{"compound": "monoclinic As2Se3(010)/orthorhombic BaNb2O6(021) stack, fit 2", "method": "ML-r²SCAN+rVV10 with HSE06 band edges", "VBM of As2Se3 relative to BaNb2O6 [eV]": 2.15}
{"compound": "amorphous Ti-Al-Hf-O (cation ratio Ti:Al:Hf = 46:30:24)", "method": "ML-r²SCAN+rVV10", "remark": "a learned potential made the glass", "density [g/cm^3]": 5.29}
{"compound": "Al0.4375Ga0.5625Sb/In0.625Ga0.375As heterostructure, strained to AlSb (001)", "method": "ML-HSE06 with spin–orbit coupling", "remark": "this method failed a lab check", "VBM of Al0.4375Ga0.5625Sb relative to In0.625Ga0.375As [eV]": 0.19}
{"compound": "orthorhombic C6H4N4S", "space_group": "Pbcn, no. 60", "system": "(001) slab, from the bulk band edges", "method": "ML-DFT-HSE06", "ionization potential [eV]": 6.42}
{"compound": "rhombohedral GaHfNbO6", "space_group": "R-3m, no. 166", "method": "ML-DFT-r2SCAN", "remark": "without LO-TO splitting", "maximum zone-center phonon frequency (no LO-TO splitting) [cm^-1]": 797}
{"compound": "Ag2MgGeS4", "space_group": "I-4", "method": "ML-r²SCAN, quasi-harmonic to first order", "direction-averaged linear expansion coefficient αL(300 K) computed with the r2SCAN functional [ppm/K]": 6.2}
{"compound": "W host with S solute at T = 600 K", "method": "ML-DFT-r2SCAN", "ΔG_seg (bulk → GB) [eV]": -2.93}
{"compound": "monoclinic Li4PbSi2Se6", "space_group": "C2, no. 5", "method": "ML-DFT-HSE06", "predicted E_gap [eV]": 2.53}
{"compound": "monoclinic Tb3Cu2Zn4", "space_group": "C2/m, no. 12", "system": "(100) slab", "method": "ML-DFT-r2SCAN", "vacuum work function [eV]": 3.14}
{"compound": "rhombohedral Zr10NbAlN7", "space_group": "R3, no. 146", "system": "(01-12) slab", "method": "ML-DFT-PBEsol", "vacuum work function [eV]": 3.16}
{"compound": "cubic SnS", "space_group": "Fm-3m, no. 225", "system": "interchange of one S atom and one Sn atom, charge: 0", "method": "ML-r²SCAN+rVV10", "antisite pair formation energy (nearby sites) [eV]": 2.44}
{"compound": "tetragonal Li2CuPS4", "space_group": "I-4, no. 82", "system": "interchange of one Li atom and one Cu atom, charge: 0", "method": "ML-DFT-r2SCAN", "antisite pair formation energy (nearby sites) [eV]": 0.19}
{"compound": "monoclinic La3TiO6", "space_group": "P21/c, no. 14", "system": "(010) slab", "method": "ML-r²SCAN+U", "ionization potential [eV]": 2.89}
{"compound": "trigonal BaMg2Sb2(10-11)/cubic Gd2O3(110) stack", "method": "ML-r²SCAN+rVV10 with HSE06 band edges", "remark": "4f levels left out", "VBM of BaMg2Sb2 relative to Gd2O3 [eV]": 3.35}
{"compound": "orthorhombic Zr3GaC", "space_group": "Pmm2, no. 25", "method": "ML-DFT-r2SCAN", "room-temperature resistivity [micro-ohm cm]": 48}
{"compound": "monoclinic Cr4Ge3", "space_group": "C2/m, no. 12", "method": "an ML model of an optimally tuned hybrid", "predicted E_gap [eV]": 0.48}